# Output of a DFT surrogate

| Crystal | Space group | System | Method | Ionization energy [eV] |
|---|---|---|---|---|
| (100)-oriented Li$_{2}$GeSeS$_{2}$ surface | #36 | - | ML-r²SCAN+rVV10 | 6.05 |
| (031)-oriented BeAl$_{4}$ZnTe$_{8}$ surface | #2 | - | ML-r²SCAN+rVV10 | 5.57 |
| (102)-oriented ordered Cd$_{0.75}$Hg$_{0.25}$Se surface | #121 | - | ML-DFT-r2SCAN | 5.87 |
| (101)-oriented Na$_{2}$MgSnTe$_{4}$ surface | #121 | - | ML-r²SCAN+rVV10 | 4.86 |
| (11$\bar{1}$)-oriented CsNbOF$_{4}$ surface | #5 | - | ML-DFT-r2SCAN | 7.84 |
| (100)-oriented GdVO$_{4}$ surface | #141 | - | ML-DFT-r2SCAN | 7.51 |
| Li2BiGaSe4 | I-42m | (100) surface | ML-DFT-r2SCAN | 6.15 |
| (010)-oriented AlNbO$_{4}$ surface | #65 | - | ML-DFT-r2SCAN | 7.43 |
| (10$\bar{1}$0)-oriented LuIn$_{3}$C$_{3}$ surface | #194 | - | ML-r²SCAN+rVV10 | 4.07 |
| (10$\bar{1}$0)-oriented Ca$_{2}$TiO$_{4}$ surface | #164 | - | ML-DFT-r2SCAN | 4.92 |
| (001)-oriented BaSn(AsO$_{4}$)$_{2}$ surface | #12 | - | ML-DFT-r2SCAN | 4.87 |
| Sr2CeNpAs4 | Cmc21 | (130) surface | ML-r²SCAN+rVV10 | 3.68 |
| (010)-oriented KLi$_{2}$AsS$_{3}$ surface | #2 | - | ML-DFT-r2SCAN | 4.86 |
| (100)-oriented CuMn$_{3}$O$_{7}$ surface | #2 | - | ML-DFT-r2SCAN | 6.76 |
| (001)-oriented CaFe$_{2}$O$_{4}$ surface | #60 | - | ML-r²SCAN+rVV10 | 4.95 |
| NaI2 | I4/mmm | (001) surface | ML-r²SCAN+rVV10 | 6.46 |